Surrogate-model predictions

We ran ML-r2SCAN+rVV10 on Ti(0001) on TaSi2(0001) (C40 structure) (remark: this method has passed no lab check, and failed one on pairs that react) and found that its work of separation is 4.7 J/m².
When P-3m1 SiTe2(0001) on C2/c SrGeO3(10-1) is calculated with ML-r2SCAN+rVV10 (remark: this method failed a lab check: work of separation), the work of separation is 0.2 J/m².
We ran ML-r2SCAN+rVV10 on Fm-3m LaBi(100) on I4/mcm Nb5Si3(110) and found that its work of separation is 2 J/m².
We ran ML-r2SCAN+rVV10 on SrSb2O6(10-11) deposited on MgTiO3(0001) and found that its work of separation is 1 J/m².
When α-W(110) deposited on Li3As(10-10) is calculated with ML-r2SCAN+rVV10 (remark: this method failed a lab check: work of separation), the work of separation is 1.5 J/m².
We ran ML-r2SCAN+rVV10 on Fd-3m LuRh2(111) on R-3c NaNO3(0001) (remark: this method failed a lab check: work of separation) and found that its work of separation is 2.3 J/m².
We ran ML-r2SCAN+rVV10 on CuPN2(101) deposited on MgO(100) and found that its work of separation is 1.1 J/m².
We ran ML-r2SCAN+rVV10 on P4/mbm YB4(001) on Fm-3m BaTe(100) (remark: this method failed a lab check: work of separation) and found that its work of separation is 1.9 J/m².
When NbPd3(101) deposited on Pd5B2(100) is calculated with ML-r2SCAN+rVV10, the work of separation is 4.5 J/m².
When ζ-Fe2N-structured Mo2C(101) with a Pt3Sn(111) overlayer is calculated with ML-r2SCAN+rVV10 (remark: this method has passed no lab check, and failed one on pairs that react), the work of separation is 3.6 J/m².
When WC(10-11) deposited on K2HgO2(110) is calculated with ML-r2SCAN+rVV10 (remark: this method failed a lab check: work of separation), the work of separation is 3 J/m².
When Pt2Si(101) deposited on TiSe2(0001) is calculated with ML-r2SCAN+rVV10, the work of separation is 0.8 J/m².
When TiB2(10-12) deposited on GaSb(100) is calculated with ML-r2SCAN+rVV10 (remark: this method failed a lab check: work of separation), the work of separation is 2.7 J/m².
When YVO4(100) deposited on Bi2Se3(0001) is calculated with ML-r2SCAN+rVV10, the work of separation is 0.3 J/m².
We ran ML-r2SCAN+rVV10 on Nb3Pt(110) deposited on FeAl6(100) and found that its work of separation is 4.3 J/m².
We ran ML-r2SCAN+rVV10 on SnO(001) deposited on CuAlTe2(001) and found that its work of separation is 0.3 J/m².
We ran ML-r2SCAN+rVV10 on Zr2Se(010) deposited on CaCrO4(100) (remark: this method failed a lab check: work of separation) and found that its work of separation is 2.9 J/m².
We ran ML-r2SCAN+rVV10 on R-3 Mo3Te4(01-12) on P63/mmc Tc(0001) and found that its work of separation is 1.5 J/m².
We ran ML-r2SCAN+rVV10 on Pbcn FeAl3Si2(001) on Fm-3m Al(100) and found that its work of separation is 2 J/m².
When NbIr(100) deposited on Ti2AlN(0001) is calculated with ML-r2SCAN+rVV10, the work of separation is 5.7 J/m².
When Ti-ended 211 MAX-structured Ti2SC(0001) with a Ce(111) overlayer is calculated with ML-r2SCAN+rVV10 (remark: this method has passed no lab check, and failed one on pairs that react), the work of separation is 2.9 J/m².
When MoSi2(110) deposited on RuO2(101) is calculated with ML-r2SCAN+rVV10, the work of separation is 2.9 J/m².
We ran ML-r2SCAN+rVV10 on Ca(111) on N-ended Ti3AlN(111) (antiperovskite structure) (remark: this method has passed no lab check, and failed one on pairs that react) and found that its work of separation is 2.2 J/m².
We ran ML-r2SCAN+rVV10 on YSi(010) deposited on Mg2SiO4(010) (remark: this method failed a lab check: work of separation) and found that its work of separation is 1.6 J/m².